Estimates, from a fitted model

Columns: ML-estimated band gap [electronvolts]; ML-estimated shear modulus [GPa]; ML-estimated bulk modulus [GPa]; ML-estimated room-temperature thermal conductivity [W/(cm K)]
Tl0.8In0.7Sn0.3Se2: 1.68 13.0 24 0.00431
KSrSiO3F (P-6m2): 6.72 32.0 63 0.0186
LiBi3CdTe6: 0.39 17.0 35 0.0061
CaMoS4: 2.03 16.8 43 0.0240
Sn0.94Cr0.06O2: 3.69 100 210 0.455
Al2SnSe: 1.51 27.1 56 0.078
Fe0.96Ba0.04Mn1.9O4: 1.61 55 150 0.0451
ordered AlCuTe0.5S1.5 (C2): 2.84 32.3 80 0.0264
NaBrO2: 2.98 12.4 25 0.0172
AgSe: 0.82 11.2 41 0.0235
LiTaPtO5: 2.49 61 120 0.0429
BaTl2S4: 2.00 13.0 29 0.0064
Al0.61Y0.39N (P6_3mc): 4.01 83 150 0.064
TiPbS3: 0.91 21.5 38 0.0083
HgBr0.7O0.3: 2.07 9.3 28 0.0051
Lu0.2Ho0.8VO4: 3.71 54 140 0.067
Ba4Si2O7(OH)2: 5.98 31.4 68 0.0176
Fe2Te2S2O13: 2.46 29.0 49 0.0262
CdCu2SnO4: 1.59 33.0 130 0.0481
GeMo3O7I6 (P2_1/c): 1.28 12.0 20 0.0159
PbS4Si: 2.26 14.1 29 0.0119
Cd0.02Mg0.98Se: 4.51 39.7 63 0.0366
Bi1.98Gd0.02Se0.98O0.74Te1.22: 0.38 20.6 47 0.0055
Ga0.6Al0.4Cl3: 5.81 5.0 9 0.0118
NaY(Si2O5)2: 7.14 40.2 77 0.0204
Li8SiTe6: 2.30 11.3 24 0.0136
Nd3Ga3As4N6O10: 3.50 46.6 90 0.0301
RbNaO (P4/nmm): 3.10 15.6 35 0.0170
YZnAs0.97P0.03O: 1.92 41.5 90 0.0294
K2TaCuS4: 2.93 9.7 20 0.0122
Cd4S10Se3 (P-1): 2.14 15.3 31 0.0104
Tb0.5Sm0.5NiB5O10: 4.42 93 180 0.0461